## melt-quenched amorphous Fe58Co29N13 (at.%)
ML-r2SCAN meta-GGA results
remark: a learned potential made the glass
mass per unit volume: 7.7 g cm⁻³